I in the Mo matrix (T = 400 K) / ML-r2SCAN / GB segregation free energy -1.78 eV